Estimates from a network trained on simulations for materials that may not exist (not simulated directly):

When HgLiCsO₂ (010) [P1̄, no. 2] is calculated with ML-r2SCAN meta-GGA, the VBM depth below vacuum is 3.68 eV. We ran ML-r2SCAN meta-GGA on Cu₄PdCa [P4/mnc, no. 128] and found that its B_0 is 110 GPa. We ran ML-r2SCAN meta-GGA on Rb₅FrF₆ [C2/m, no. 12] and found that its ΔE_f is -2.85 eV per atom. We ran ML-r2SCAN meta-GGA on a-SiO₂/(Tb,Ti)O_x/a-HfO₂ (Tb:Ti = 50:50 in the interlayer) (remark: a learned potential made the glass; this method failed a lab check; the HfO2 is largely crystalline) and found that its shift in threshold voltage is -0.205 V. We ran ML-r2SCAN with HSE06 band edges on interstitial H in BONH2 [Cc] (remark: further charges may be stable) and found that its trap level E_t − E_v (1+/0) is 4.16 eV. When NiSi₂ (110)/ML WSSe (Se side down) is calculated with ML-r2SCAN+rVV10 with HSE06 band edges (remark: this method failed a lab check), the n-type SBH is 1.45 eV. We ran ML-r2SCAN meta-GGA on Ac₂Lu₂Te₂AuO₁₃ [Imma, no. 74] and found that its ΔE_f is -2.43 eV per atom. We ran ML-r2SCAN meta-GGA on K₂Tl₂TeAu₄Se₆ [Pmn2₁, no. 31] and found that its predicted E_gap is 1.23 eV. When amorphous Hf63Si20Nb17 oxide is calculated with ML-r2SCAN with HSE06's shift (remark: a learned potential made the glass; this method failed a lab check), the predicted Tauc optical gap is 4.50 eV. We ran an ML model of a dielectric-dependent hybrid + SOC on La₀.₅Y₀.₅ScO₃/PbTiO₃ (substrate: LaGa₀.₂₅Sc₀.₇₅O₃(001)) (remark: this method failed a lab check) and found that its CBO (second layer relative to the first layer) is -2.78 eV. When the (310) surface of YHfPt2Rh2 [Cmc21] is calculated with ML-r2SCAN meta-GGA, the surface formation energy is 1.88 J m⁻². When Ir₅Mg₂Ge (201) [Pbam, no. 55] is calculated with ML-RPBE, the E_ads(H) from RPBE is -0.74 eV. We ran ML-r2SCAN with HSE06's shift on amorphous Ge52Lu25Ta23 oxide (remark: a learned potential made the glass; this method failed a lab check) and found that its predicted Tauc optical gap is 4.90 eV. When AlGaN₂ (0001) with a HfGe₂ overlayer is calculated with ML-r2SCAN meta-GGA, the interfacial energy is 0.76 J m⁻². When amorphous Ta77Al13Ti10 oxynitride with 33% N is calculated with ML-r2SCAN meta-GGA (remark: a learned potential made the glass), the predicted E_g (with band tails) is 2.43 eV. When vacancy-mediated strontium self-diffusion in Sr₃Si₂ [P4/mbm, no. 127] (path: the easiest) is calculated with ML-r2SCAN on a learned potential's paths, the diffusion energy barrier is 0.54 eV.